Estimates, from a fitted model

Columns: ML-estimated heat conductivity [W m⁻¹ K⁻¹]; ML-estimated θ_D [K]; ML-estimated bulk modulus B [GPa]
intermetallic TmNiNd 6.0 178 57
BaZn$_2$Co$_2$As$_2$Sb$_2$ 9.2 266 65
calcium indium oxide (Ca$_3$In$_2$O$_6$) 4.11 406 120
KSrP 1.76 253 31
intermetallic TiPd$_{1.84}$Pt$_{0.16}$ 17.6 297 180
NiP$_{0.04}$Sb$_{0.96}$Sc 6.7 399 110
Cs$_2$AlMoO$_4$F$_3$ 1.25 246 30
ordered Mg$_2$Si$_{0.25}$Sn$_{0.75}$ 3.84 385 45
F4Se 1.28 184 11
CrAs$_{0.4}$P$_{0.6}$ 5.2 475 120
intermetallic NaCdSn (P4/nmm) 15.6 187 30
C2/c CsBi(TeO$_4$)$_2$ 1.62 303 80
P-3m1 Mg0.96Ca0.04I2 1.25 154 18
tin iridium sulfide (Sn$_3$Ir$_7$S$_{17}$) 7.7 306 100
Ca3Cd6Ga2Sb8 1.19 198 44
Cmcm CsY$_2$Te$_5$Ag$_3$ 0.59 164 32
ordered Li$_{0.5}$K$_{1.5}$S 2.69 290 25
AgBr$_4$Y 0.56 140 21
hafnium cobalt arsenide (HfCoAs) 6.3 374 180
barium strontium zirconium oxide (Ba$_{0.55}$Sr$_{0.45}$ZrO$_3$) 3.54 526 150
Zr3Al2Cd3O12 3.24 484 170
Zr$_{0.2}$Se$_{0.8}$Cl$_4$ 0.77 153 9
Hg$_5$I$_2$O$_4$ 0.88 125 46
silver tin telluride (AgSnTe$_2$) 8.8 162 45